Surrogate-model predictions for possibly hypothetical materials:

With ML-r²SCAN, we obtain for melt-quenched amorphous 69.3SiO2-26.8B2O3-3.9Li2O (mol%) (remark: a learned potential made the glass) a static dielectric constant ε0 of 3.91. With ML-r²SCAN+rVV10, we obtain for bilayer LaCI (remark: this method failed a lab check) a reversible work of separation per unit interface area of 0.227 J/m2. Calculations on bilayer CoIS with ML-r²SCAN+rVV10 (remark: this method failed a lab check) yield a reversible work of separation per unit interface area of 0.310 J/m2. Calculations on HfZrNb2 in Cmm2, No. 35 with ML-r²SCAN, quasi-harmonic to first order yield a mean linear thermal expansion coefficient at 300 K from r2SCAN of 7.5 ppm/K.